Estimated by a model fitted to DFT

Cu2ZnSnS4(001)/Ca4Bi2O(001) / estimated r2SCAN+rVV10 / work of separation 1 J/m²
YPt2(111)/BaSiO3(001) / estimated r2SCAN+rVV10 (remark: this method failed a lab check: work of separation) / work of separation 1.5 J/m²
TeO3(01-12)/AlGaN2(010) [wurtzite (10-10)] / estimated r2SCAN+rVV10 / work of separation 1.9 J/m²
P-3m1 SrMg2N2(10-11) on F-43m LiZnN(100) / estimated r2SCAN+rVV10 / work of separation 2 J/m²
P4/mbm Hf3Si2(111) on Pm-3m NbIr3(100) / estimated r2SCAN+rVV10 / work of separation 5.3 J/m²
I4/mmm HfH2(101) on Pm-3m YAg(110) / estimated r2SCAN+rVV10 / work of separation 1.9 J/m²
NdRhO3(100)/SrZn2P2(10-11) / estimated r2SCAN+rVV10 / work of separation 1.5 J/m²
Pnma PtGe(001) on F-43m GaAs(110) / estimated r2SCAN+rVV10 (remark: this method failed a lab check: work of separation) / work of separation 1.1 J/m²